CrSi17Pt21 (P-3m1) / ML-DFT-r2SCAN / single-crystal elastic constant C33 318 GPa
BiSn4Te2Se (P2/m) / ML-r2SCAN+rVV10 / single-crystal elastic constant C33 70 GPa
Y4SnAs2Se (P2/m) / ML-r2SCAN+rVV10 / single-crystal elastic constant C33 122 GPa
Ti6Ni5Pd (C2/m) / ML-DFT-r2SCAN / single-crystal elastic constant C33 246 GPa
Hf3Mn2Pt (P4/mmm) / ML-DFT-r2SCAN / single-crystal elastic constant C33 329 GPa
CaMnHf2Se6 (P212121) / ML-DFT-r2SCAN / single-crystal elastic constant C33 76 GPa
KYCu2P2 (P-3m1) / ML-r2SCAN+rVV10 / single-crystal elastic constant C33 79 GPa
CoCr2SnO6 (R3) / ML-r2SCAN+U and HSE06 / single-crystal elastic constant C33 299 GPa
PdP4 (P21/c) / ML-DFT-r2SCAN / single-crystal elastic constant C33 166 GPa
La9Co3O2 (P-3m1) / ML-DFT-r2SCAN / single-crystal elastic constant C33 63 GPa
Ni4Bi10Ir3Pt3 (P-3m1) / ML-DFT-r2SCAN / single-crystal elastic constant C33 176 GPa
Sc2Co3Si5 (C2/c) / ML-DFT-r2SCAN / single-crystal elastic constant C33 298 GPa